Task: estimate the ML model of the study of a defect (r2SCAN, against HSE06's band edges) result for a H interstitial defect in rhombohedral MgZrO3 (#161) (remark: further charges may be stable).
Answer: defect formation energy at mid-gap under the most favorable growth conditions 0.9 eV

Task: estimate the ML-RPBE result for a trigonal Sc3NbB2C2(01-13) slab (#156).
Answer: energy of carbon adsorption with the revised Perdew–Burke–Ernzerhof (RPBE) functional 1.0 eV

Q: What does ML-r2SCANh give for monoclinic BaW2O6 (#12)?
A: The static relative permittivity is 14.

Q: What does ML-HSE06 give for orthorhombic CaReO4Br·2H2O (#63)?
A: The optical dielectric constant is 2.8.

Q: What does ML-DD-RSH-CAM give for Cl on O's site in BaZn2Si2O7 (Cmcm) (remark: further charges may be stable)?
A: The (+1/0) level relative to the valence band maximum is 6.7 eV.

Q: What does ML-r²SCAN give for orthorhombic Hf4Zr2Al3Ni6N15 (#71)?
A: The estimated band gap is 0.0 eV.

Task: estimate the ML-r2SCAN+rVV10 with HSE06 band edges result for CaWO4(001) covered by Cu(111).
Answer: φBn 1.2 eV

Task: estimate the ML-r2SCAN+U result for Ba3Y2Cu2TiO10 (C2/m).
Answer: B0 124 GPa

Q: What does ML-r2SCAN with HSE06 band edges give for substitutional Ba on the Hg site in tetragonal K2HgSiTe4 (#121) (remark: further charges may be stable)?
A: The (+1/0) level relative to the valence band maximum is 0.1 eV.

Q: What does ML-r²SCAN give for triclinic Ba8Cr7O28(SO4) (#1)?
A: The B0 is 47 GPa.

Q: What does ML-r2SCAN with HSE06 band edges give for substitutional Al on the Mg site in tetragonal K4Mg3ZnAs4 (#111) (in the growth that favours it most) (remark: further charges may be stable)?
A: The defect formation energy with EF halfway between the VBM and CBM is 0.2 eV.

Q: What does ML-r2SCAN+U, with HSE06's ε∞ give for monoclinic NaMgScTeO6 (#4)?
A: The static relative permittivity is 13.

Task: estimate the ML-PBEsol result for monoclinic Sr6Ag2N (#14).
Answer: shear modulus 11 GPa

Task: estimate the ML-r²SCAN result for amorphous Fe–Ta–Si–P (66 at.% Fe, 4 at.% Ta, 8 at.% Si and 22 at.% P) (remark: a learned potential made the glass).
Answer: material density 7.4 g/cc

Task: estimate the ML-HSE06+SOC result for the In0.3125Al0.6875As0.25P0.75/Zn0.75Cd0.25Se heterojunction (substrate: GaAs(001)) (remark: this method failed a lab check).
Answer: band offset VBM(first layer) − VBM(second layer) 0.2 eV

Q: What does ML-r²SCAN give for a triclinic Ge12Ti12O47Se(011) slab (#1)?
A: The specific surface energy is 0.8 J/m².

Q: What does ML-r2SCAN+rVV10 with HSE06 band edges give for cubic KHgF3(110)/cubic ZnS(110)?
A: The band offset VBM(film) − VBM(substrate) is -1.0 eV.

Q: What does ML-r²SCAN give for orthorhombic Ba6Ca8Bi2SO19 (#31)?
A: The B0 is 86 GPa.

Q: What does ML-r²SCAN give for the (110) surface of Zr7Si14Pt2Rh15 (P42nm)?
A: The vacuum work function is 4.4 eV.

Task: estimate the ML model of a dielectric-dependent hybrid+SOC result for the β-Al0.5In0.25Ga1.25O3/β-Al0.5Ga1.5O3 heterojunction (substrate: β-Al0.5Ga1.5O3(010)) (remark: this method failed a lab check).
Answer: band offset CBM(second layer) − CBM(first layer) 0.3 eV

Q: What does ML-r²SCAN give for a neutral O vacancy in Ga8Si7CO28 (P1) (O-rich)?
A: The energy of formation is 3.5 eV.

Q: What does ML-r2SCAN+rVV10 give for tetragonal La2SnS4 (#82)?
A: The estimated band gap is 1.5 eV.

Q: What does an ML model of a dielectric-dependent hybrid+SOC give for the KTa0.75Nb0.25O3/SrHf0.5Ti0.5O3 heterojunction (substrate: YScO3(001)) (remark: this method failed a lab check)?
A: The band offset VBM(first layer) − VBM(second layer) is 0.1 eV.

Task: estimate the ML-r²SCAN result for BiTa2O5 (Pmmn).
Answer: heat of formation -2.5 eV/atom